Surrogate-model predictions for real and hypothetical materials (not simulated directly):

| Formula | Method | Energy per unit interface area [J/m^2] |
|---|---|---|
| film of FeCo2Si on GaP (110) | ML-DFT (r2SCAN) | 2.11 |
| Hf2Au on InGaAs2(001) | ML-DFT (r2SCAN) | 0.15 |
| film of WIr3 on 6H-SiC (0001) | ML-DFT (r2SCAN) | 0.96 |
| film of WC on AlGaAs2 (110) | ML-DFT (r2SCAN) | 2.59 |